Learned estimates of DFT results:

Within ML-DFT-r2SCAN, Cd<sub>6</sub>Cs<sub>4</sub>O<sub>12</sub>Rb<sub>2</sub>Sr<sub>3</sub> in #12 is found to have an electron effective mass of 0.4 m0. Within ML-DFT-r2SCAN, GeLi<sub>2</sub>SiTe<sub>4</sub> in #31 is found to have an electron effective mass of 0.4 m0. Within ML-r2SCAN+rVV10, TlPaO3 in R-3 is found to have an electron effective mass of 10 m0. Ca<sub>4</sub>O<sub>9</sub>V<sub>2</sub> in #2 was studied in ML-r2SCAN+U, where its electron effective mass equals 18 m0. Within ML-DFT-r2SCAN, As<sub>3</sub>Ba<sub>12</sub>La<sub>4</sub>O<sub>48</sub>V<sub>9</sub> in #1 is found to have an electron effective mass of 19 m0. Li<sub>2</sub>Nb<sub>2</sub>O<sub>7</sub>Ra in #12 was studied in ML-DFT-r2SCAN, where its electron effective mass equals 0.7 m0. C<sub>8</sub>F<sub>8</sub> in #88 was studied in ML-r2SCAN+rVV10, where its electron effective mass equals 1.7 m0. Within ML-DFT-r2SCAN, C<sub>2</sub>Zn in #92 is found to have an electron effective mass of 0.7 m0.